Estimated by a model fitted to DFT

## beta-gallium oxide, Co(i)-Li(i) pair
estimated HSE06 results
binding energy (positive if they attract) (Co_i(+2) + Li_i(+1) → Co_i–Li_i(+3)): -0.68 eV

## bixbyite In2O3 (Ia-3), Sc on In's site next to Si on O's site
estimated HSE06 results
binding energy (positive if they attract) (between neutral defects): 0.17 eV

## α-alumina (No. 167), B(Al)-C(O) pair
ML-estimated HSE06 results
binding energy (positive if they attract) (B_Al(0) + C_O(0) → B_Al–C_O(0)): 1.29 eV

## diamond cubic silicon, Cu(i)-Fe(i) pair
ML-estimated HSE06 results
binding energy (positive if they attract) (between neutral defects): 0.42 eV

## zinc-blende GaP (F-43m), Mo on Ga's site next to Zr on Ga's site
ML-predicted HSE06 results
binding energy (positive if they attract) (Mo_Ga(-1) + Zr_Ga(0) → Mo_Ga–Zr_Ga(-1)): 0.48 eV

## polar orthorhombic hafnium oxide (No. 29), Co(i)-H(i) pair
estimated HSE06 results
binding energy (positive if they attract) (Co_i(+3) + H_i(+1) → Co_i–H_i(+4)): -0.36 eV

## ordered Hf0.5Zr0.5O2 (No. 7), Ta(Zr)-Zn(Zr) pair, an ordered alloy
estimated HSE06 results
binding energy (positive if they attract) (Ta_Zr(+1) + Zn_Zr(-2) → Ta_Zr–Zn_Zr(-1)): 0.52 eV

## 4H-silicon carbide, Cl(C)-Y(Si) pair
surrogate HSE06 results
binding energy (positive if they attract) (Cl_C(+1) + Y_Si(-1) → Cl_C–Y_Si(0)): 1.47 eV

## zinc blende indium phosphide (No. 216), Ga(P)-Y(In) pair
ML-estimated HSE06 results
binding energy (positive if they attract) (between neutral defects): 0.17 eV

## beta-silicon nitride, B(Si)-Cd(Si) pair
ML-HSE06 results
binding energy (positive if they attract) (B_Si(0) + Cd_Si(0) → B_Si–Cd_Si(0)): 0.88 eV

## 2H-MoS2 (P63/mmc), Re on Mo's site next to Te on S's site
ML-estimated HSE06 results
binding energy (positive if they attract) (Fermi level at mid-gap): -0.01 eV

## zircon-type hafnium silicate, H(i)-N(i) pair
ML-estimated HSE06 results
binding energy (positive if they attract) (H_i(+1) + N_i(-2) → H_i–N_i(-1)): 2.38 eV